# Approximate values from a learned model (not calculations)

ML-r2SCAN+rVV10 run on HgMgTe₂ (#160), single Hg ↔ Mg site swap, charge: 0 finished: E_f (close antisite pair) = -0.04 eV
ML-r2SCAN+rVV10 run on monoclinic Sr₂B₂O₅(001)/cubic MgRh₂O₄(100) stack (remark: this method failed a lab check) finished: work of separation = 1.82 J m-2
ML-r2SCAN run on Au₃Cu₇Pd₂Y (#44) finished: estimated band gap = 0.00 eV
ML-r2SCAN run on Pt₃RuY₄ (#123), (111) face finished: surface energy γ = 1.36 J m-2
ML-DD-RSH-CAM run on Zn₂SeO₆H₂ (#15), interstitial oxygen (Oᵢ) (remark: further charges may be stable) finished: ε(+/0) − Ev = 3.08 eV
an ML model of a learned potential run on amorphous Ag49Si41Ta10 oxide finished: density (d) = 4.14 g/cm³
ML-r2SCAN+rVV10 run on amorphous LaBHfOx (La:B:Hf = 55:24:21) (remark: a learned potential made the glass) finished: formation energy relative to the pure elements = -3.55 eV atom⁻¹
ML-r2SCAN run on amorphous Ge–Te–Se (5 at.% Ge, 61 at.% Te and 34 at.% Se) (remark: a learned potential made the glass) finished: static k value = 26.9
ML-HSE06 run on GaMg₂CuSe₄ (#121), nitrogen-on-selenium substitution (NSe) (remark: further charges may be stable) finished: ε(0/-) − Ev = 0.59 eV
ML-r2SCAN+U run on Cr₂NiSi₂O₈ (#14), (010) face finished: surface energy γ = 1.47 J m-2
ML-r2SCAN run on Fe₃Nb₃C (#227), (211) face finished: E_ads(H) from r2SCAN = -1.13 eV
ML-RPBE run on Co₄Ni₃Ge₂ (#164), (011̄4) face finished: vacuum work function = 4.65 eV